# A fitted model's guesses

formula & functional & remark & E$_{c}$(second layer) - E$_{c}$(first layer) [eV] \\
\hline
Al$_{0.3125}$Ga$_{0.6875}$As$_{0.4375}$P$_{0.5625}$–In$_{x}$Ga$_{1-x}$As (x = 0.1875) heterointerface on InP(001) & ML-HSE06+SOC & this method failed a lab check & -0.4 \\